Estimates, from a fitted model

# ML-estimated modulus of elasticity [gigapascals]; ML-estimated atomic volume [Å³]
V0.73Hf0.27 | 84, 16.08
Hf₀.₁O₀.₉C₀.₉₄ | 27.1, 16.02
Al₀.₈Co₆.₃₂W₀.₁₇₆Nb₀.₇₀₄ | 232, 11.93
Ti₀.₁₂Nb₀.₈₈C | 497, 10.97
Cr₂GeN | 212, 11.40
AlN₄Nb₆Zr | 297, 13.17
Gd₂Cr₄Pt₃N₃ (C2/c) | 204, 13.75
Os₀.₅₆Nb₀.₄₄B₂ | 523, 9.19
Zr₆AlSiC₄ | 280, 15.22
PrHf₂ (Fd-3m) | 76, 26.1
MgBiSeO | 76, 19.50
TiV₉NiO₁₆ | 204, 10.11
Co4Al5Pd | 233, 12.34
Fe₂B₂Ir | 262, 9.71
Tm₂MgSi₂ | 155, 20.8
Ti₀.₃₆Zr₀.₁₂₉Ta₀.₃₀₁V₀.₂₁C | 480, 10.67